Values estimated by a neural network for known or invented materials (not calculations)

| compound | space group | method | net magnetic moment μ [μB/atom] |
|---|---|---|---|
| monoclinic MgCd4ZnTe2S4 | No. 8 | ML-r2SCAN+rVV10 | 0.000 |
| monoclinic Na3BaF5 | No. 8 | ML-r2SCAN+U | 0.000 |
| rhombohedral Sr6Th3Si3Ir2Rh27 | No. 160 | ML-r2SCAN | 0.001 |
| orthorhombic KW2Se4 | No. 25 | ML-r2SCAN | 0.000 |